crystal	space group	system	theory	specific surface energy [J/m^2]
FePtAl	Pnma	(001) surface plane	ML-r²SCAN	1.74
MoCoGeAs	P2_1/m	(001) surface plane	ML-r²SCAN	1.45
Si2AlP7F24	Pm	(111) surface plane	ML-r2SCAN+rVV10	0.09
K4LiY10GeBi7	Pmmm	(001) surface	ML-r2SCAN+rVV10	0.17
Al3AgMg	P2_1/m	(001) surface plane	ML-r²SCAN	0.83
Ba2PtGa	R3m	(0001) surface	ML-r2SCAN+rVV10	0.25
KCaTiSi2Ge2	Cm	(001) surface plane	ML-r²SCAN	0.23
LaCuS2	P2_1/c	(110) surface plane	ML-r²SCAN	0.60
Cr3Au2	I4/mmm	(103) surface plane	ML-r²SCAN	1.60
AgP4N7	Pmn2_1	(110) surface plane	ML-r²SCAN	1.40
ZnOF	C2/m	(100) surface plane	ML-r2SCAN+U	0.33
KSbB2O6	Cc	(11-1) surface plane	ML-r²SCAN	0.84